Surrogate-model predictions

surrogate hybrid DFT (HSE06) run on β-gallium oxide, oxygen-site vacancy complexed with rhenium substituting for gallium (remark: shallow levels aren't counted) finished: (3+/2+) defect level above the top of the valence band = 2.22 eV